Machine-learning estimates for known or invented materials:

1. Pu<sub>3</sub>Y<sub>3</sub>La<sub>4</sub>H<sub>6</sub>I<sub>22</sub> (space group P1, no. 1): ML-r²SCAN+rVV10 estimated band gap 0.36 eV
2. SrBi<sub>8</sub>SbPd<sub>4</sub> (space group P-4m2, no. 115): ML-r²SCAN+rVV10 estimated band gap 0.00 eV
3. PdHfY<sub>3</sub>NaO<sub>9</sub> (space group P2<sub>1</sub>/m, no. 11): ML-PBEsol estimated band gap 1.44 eV
4. AgBaLaBr6 (space group P-31c): ML-r²SCAN+rVV10 estimated band gap 3.58 eV
5. GaO<sub>2</sub>H (space group Pmn2<sub>1</sub>, no. 31): ML-r²SCAN estimated band gap 4.19 eV
6. CrBaSr<sub>2</sub>O<sub>6</sub> (space group P2<sub>1</sub>/c, no. 14): ML-r²SCAN estimated band gap 0.88 eV
7. Sb2S3 (space group P-1): ML-r²SCAN+rVV10 estimated band gap 1.93 eV
8. Tc<sub>2</sub>Ti<sub>4</sub>O (space group Fd-3m, no. 227): ML-r²SCAN estimated band gap 0.00 eV
9. TaNa<sub>3</sub>P<sub>2</sub> (space group Ibam, no. 72): ML-r²SCAN+rVV10 estimated band gap 0.00 eV
10. Zn<sub>2</sub>OTe (space group P2<sub>1</sub>, no. 4): ML-r²SCAN+rVV10 estimated band gap 0.73 eV
11. Th5Co9Si11 (space group I-4): ML-r²SCAN estimated band gap 0.00 eV
12. BaMg5Pd2 (space group Immm): ML-MS2 estimated band gap 0.00 eV
13. ScZrLaBaAs<sub>4</sub> (space group P-1, no. 2): ML-r²SCAN+rVV10 estimated band gap 0.00 eV
14. ThCu2Ge2 (space group I4/mmm): ML-r²SCAN estimated band gap 0.00 eV
15. Au<sub>2</sub>Sc<sub>2</sub>Ca (space group P4/mbm, no. 127): ML-r²SCAN estimated band gap 0.00 eV
16. Al<sub>2</sub>ZnLa (space group P4<sub>2</sub>/mmc, no. 131): ML-r²SCAN estimated band gap 0.00 eV
17. terbium nickel arsenide (Tb2NiAs2) (space group P63/mmc): ML-r²SCAN (remark: 4f levels left out) estimated band gap 0.00 eV
18. Ba<sub>6</sub>CuAsAu<sub>2</sub> (space group Pmn2<sub>1</sub>, no. 31): ML-r²SCAN+rVV10 estimated band gap 0.00 eV
19. BiPb<sub>2</sub>Ra<sub>3</sub>O<sub>9</sub> (space group P-1, no. 2): ML-r²SCAN estimated band gap 0.00 eV
20. Na2NpOsBr10 (space group P-1): ML-r²SCAN+rVV10 estimated band gap 0.56 eV
21. AmCuOSe (space group P4/nmm, no. 129): ML-r²SCAN estimated band gap 0.00 eV
22. BePm<sub>29</sub>N<sub>29</sub>S (space group P4/m, no. 83): ML-r²SCAN (remark: 4f levels left out) estimated band gap 0.23 eV
23. Pd<sub>3</sub>Mg<sub>4</sub>Y<sub>8</sub>Ca<sub>3</sub> (space group Pmma, no. 51): ML-r²SCAN estimated band gap 0.00 eV
24. IrBa<sub>2</sub>Cu (space group R3m, no. 160): ML-r²SCAN+rVV10 estimated band gap 0.00 eV